Q: What does ML-DFT-r2SCAN give for RbZnSb (rubidium zinc antimonide) (P4/nmm)?
A: The bare plasma frequency ωpl is 1.04 eV.

Task: estimate the ML-DFT-r2SCAN result for ZrNb6Hg3S6 (zirconium niobium mercury sulfide) (C2/m).
Answer: bare plasma frequency ωpl 2.73 eV

Task: estimate the ML-DFT-r2SCAN result for Nb3Cr8Al (P3m1).
Answer: bare plasma frequency ωpl 2.89 eV

Q: What does ML-DFT-r2SCAN give for Zr2Ta3B2Sb2 (P6_3/mmc)?
A: The bare plasma frequency ωpl is 3.05 eV.

Task: estimate the ML-DFT-r2SCAN result for Mg8Cu2In (C2/m).
Answer: bare plasma frequency ωpl 5.82 eV

Task: estimate the ML-r²SCAN, from the Fermi surface result for Mg2Zr2In2PAu (P4/mmm).
Answer: directionally averaged Drude plasma energy 4.12 eV

Task: estimate the ML-DFT-r2SCAN result for La3Y3Zn3Cu2Pt3 (C2/m).
Answer: bare plasma frequency ωpl 2.83 eV

Task: estimate the ML-DFT-r2SCAN result for Ba12Li32ScInPd20 (P4/mmm).
Answer: bare plasma frequency ωpl 2.26 eV

Task: estimate the ML-DFT-r2SCAN result for the Zr-Co-Zn compound ZrCo6Zn6 (Immm).
Answer: bare plasma frequency ωpl 3.68 eV

Task: estimate the ML-DFT-r2SCAN result for Ni5Zn2B2 (nickel zinc boride) (Cmce).
Answer: bare plasma frequency ωpl 3.22 eV

Task: estimate the ML-DFT-r2SCAN result for the Ca-Ir-Ga-Ni compound Ca2Ir4Ga3Ni (I4/mmm).
Answer: bare plasma frequency ωpl 3.07 eV

Q: What does ML-DFT-r2SCAN give for the Y-Nb-Zn compound YNbZn4 (P-6m2)?
A: The Drude plasma frequency calculated with r2SCAN is 2.91 eV.

Task: estimate the ML-r²SCAN, from the Fermi surface result for the Hf-Sn compound HfSn (Cmcm).
Answer: directionally averaged Drude plasma energy 3.24 eV

Task: estimate the ML-DFT-r2SCAN result for the Zr-Ti-Cd-Mo compound Zr2TiCd22Mo (Imm2).
Answer: bare plasma frequency ωpl 2.92 eV

Q: What does ML-DFT-r2SCAN give for Ba2Ac4Ge9Ir2 (R3m)?
A: The bare plasma frequency ωpl is 1.99 eV.

Q: What does ML-DFT-r2SCAN give for TiGe (titanium germanide) (Pnma)?
A: The Drude plasma frequency calculated with r2SCAN is 2.04 eV.